Estimates only: a machine-learned model predicted what each named method would give, and no value below is a calculation or measurement. Some random noise has been added.

Turning to the nearest-neighbour pair of one vanadium atom in place of a host Ge atom and Mg on the Ge sublattice in germanium, the ML-estimated HSE06 pair stabilization energy (energy saved by combining two neutral defects into a neutral complex) amounts to 1.7 eV.
In the ML-estimated HSE06 description of a cluster of one Zn and one Sn substituted next to a vacancy in Ge (Fd-3m) (remark: all defects neutral), the cumulative binding energy is 1.32 eV.
Evaluating the defect-pair binding energy (all species neutral, positive for attraction) for the Co_i defect directly beside interstitial Zr in Ge (Fd-3m) with ML-estimated HSE06 gives 1.51 eV.
The ML-estimated HSE06 functional places the association energy (energy released on pairing, with all species neutral) for SiGe with a single Sn atom replacing Ge sitting right next to an interstitial Au atom at -0.01 eV.
For the neutral complex binding energy for one Mo atom in an interstitial position and As on a host lattice site in adjacent positions in the germanium lattice, the ML-estimated HSE06 value is 0.4 eV.
The table lists the ML-estimated HSE06 pair binding energy (neutral charge states, negative if unbound) for La at a site normally held by Ge as a nearest neighbour of Zr on the Si sublattice in SiGe, ordered as zinc blende (the real alloy is random) as 2.5 eV.
If you need the binding energy (separated minus paired, all defects neutral) for interstitial Cu paired with the W_Ge substitutional defect at nearest-neighbour distance in SiGe, ordered as zinc blende (the real alloy is random), ML-estimated HSE06 gives 2.4 eV.
Turning to the complex formed when one O atom in an interstitial position joins a vacancy decorated with one Bi on adjacent substitutional sites in silicon, the ML-estimated HSE06 attachment energy (one extra neutral interstitial joining a neutral cluster, positive if bound) amounts to 2.2 eV.
For an extra Cr atom between lattice sites trapped by a monovacancy with four As substituted in its first shell in silicon, the interstitial detachment energy (cost of moving the added interstitial far from the cluster, all species neutral) expected from ML-estimated HSE06 is 1.5 eV.
The ML-estimated HSE06 data give the incremental interstitial binding energy for a vacancy with four Se on neighbouring lattice sites in silicon with the B_i defect attached (remark: all defects neutral) as 3.26 eV.
For the Ag interstitial paired with the Cu_Ge substitutional defect at nearest-neighbour distance in Ge, the binding energy (cost of moving the two defects far apart, all species neutral) at the ML-estimated HSE06 level of theory is 1.5 eV.
According to ML-estimated HSE06, the defect-defect binding energy for the Pd_Si substitutional defect paired with the Fe-on-Si substitution at nearest-neighbour distance in SiGe, ordered as zinc blende (the real alloy is random) (remark: all defects neutral) equals about 0.4 eV.
Within the ML-estimated HSE06 approximation, the defect-pair binding energy for SiGe with the P-on-Si substitution sitting right next to C substituting for Ge (remark: all defects neutral) takes the value about -0.1 eV.
We report the ML-estimated HSE06 association energy (energy released on pairing, with all species neutral) for substitutional Ni on the Ge site in the first coordination shell of Al substituting for Ge in SiGe, ordered as zinc blende (the real alloy is random) as 0.4 eV.
ML-estimated HSE06 predicts the association energy (energy released on pairing, with all species neutral) for a single Ag atom replacing Si adjacent to substitutional Au on the Ge site in SiGe (F-43m) to be 0.9 eV.
As for the Li_i defect attached to the In3V complex in silicon, the interstitial binding energy (relative to the existing neutral cluster and a distant neutral interstitial, positive if bound) with ML-estimated HSE06 comes out at 0.6 eV.
The neutral-state binding energy obtained with ML-estimated HSE06 for Sr at a site normally held by Si in the first coordination shell of Fe substituting for Si in SiGe is 1.1 eV.
ML-estimated HSE06 | Cd substituting for Si paired with the F-on-Ge substitution at nearest-neighbour distance in SiGe (F-43m) (remark: all defects neutral) | binding energy | about 2.40 eV
